README: all listed values are machine-learned estimates of what the stated method would give and should not be cited as calculations or measurements. Some random noise has been added.

Note that the ML-r2SCAN work of separation for Cr(110) deposited over 3.2 atoms/nm² of Cl on rock salt-type NaF(001) (remark: not checked against measurements) is 0.08 J/m2.
If ML-HSE06 is used for the 1NN complex of Na on the Si sublattice with C at an interstitial site in silicon (remark: all defects neutral), the resulting pairwise binding energy is 3.33 eV.
Turning to Sn on the Si sublattice placed at the Mn5Ge3-on-SiGe(110) interface (remark: an idealized interface), the ML-r2SCAN interface segregation energy (lowest-energy interface site minus semiconductor bulk site) amounts to -0.3 eV.
ML-HSE06 predicts the neutral-pair binding energy for a pair of adjacent defects in SiGe comprising Bi at a site normally held by Si and F occupying one Ge site to be about 1.53 eV.
Going by ML-HSE06, the pairing energy (isolated neutral defects minus neutral pair, positive if bound) for the nearest-neighbour configuration of interstitial Fe and a single Ta atom replacing Zn in ZnS (F-43m) should be 2.1 eV.
Applied to the Ag-on-Ge substitution and Ba substituting for Si on neighbouring sites in SiGe, ordered as zinc blende (the real alloy is random), ML-HSE06 gives the pair binding strength (energy by which the neutral pair lies below its separate neutral constituents) as 1.8 eV.
The table lists the ML-HSE06 total binding energy (fully separated minus clustered, neutral charge states throughout) for a vacancy whose nearest neighbours include three Sb and one Ge in Si (Fd-3m) as 5.3 eV.
The value we adopt for the ML-HSE06 pair binding strength (energy by which the neutral pair lies below its separate neutral constituents) of the first-neighbour pair formed by the N_Ge substitutional defect and one Mo atom in an interstitial position in germanium is 2.99 eV.
Within ML-r2SCAN, the dopant segregation energy for one Ga atom in place of a host Ge atom in the interfacial region of In/Ge(111) (remark: an idealized interface) comes to -0.4 eV.
The entry for Ag(111) on TiSi-ended Ti5Si3(10-11) (Mn5Si3 structure) with 2.5 atoms of B per square nanometre trapped beneath the film (remark: not checked against measurements) records the ML-r2SCAN relaxed work of separation (cost per unit area of detaching the film, with the impurity on the more favourable face) as 1.8 J/m2.
Density functional theory with ML-HSE06 puts the binding energy (cost of moving the two defects far apart, all species neutral) for the Zn-on-La substitution and Ge substituting for Al side by side in rhombohedral LaAlO3 at 4.0 eV.
Checked the ML-r2SCAN+rVV10 work of separation (relaxed separated slabs minus the joined interface, per unit area, with the impurity on its preferred side) for Pd(001) on W-ended W2B(001) (CuAl2 structure) with 1/3 ML of Cr where the two meet (remark: this method has passed no lab check, and failed one on pairs that react) and got 5.2 J/m2.
The ML-HSE06 prediction for the total neutral-cluster binding energy of the dopant-decorated vacancy InBV in Si (Fd-3m) is 2.7 eV.
As for the Mn_i defect next to the Pt interstitial in SiGe, ordered as zinc blende (the real alloy is random), the binding energy (neutral pair relative to its separate neutral parts, positive if bound) with ML-HSE06 comes out at 0.78 eV.
Here the interface segregation energy (lowest-energy interface site minus semiconductor bulk site) for the Sc interstitial at the junction of TaMoN and Si(001) (remark: an idealized interface) is given by ML-r2SCAN as -2.6 eV.
For the full dissociation energy (cost of separating the cluster into a vacancy and individual dopants, all neutral) of the vacancy-dopant cluster SnS3V in germanium, ML-HSE06 yields about 7.0 eV.
The predicted work of separation for N-ended ε-TaN-type TaN(11-21) coated with Ni(111), with C at a coverage of 0.55 ML at the boundary (remark: this method has passed no lab check, and failed one on pairs that react), using ML-r2SCAN+rVV10, is 2.3 J/m2.
If ML-HSE06 is used for a pair of adjacent defects in Si comprising Li on the Si sublattice and one Cr atom in an interstitial position, the resulting defect-pair binding energy (all species neutral, positive for attraction) is 2.6 eV.
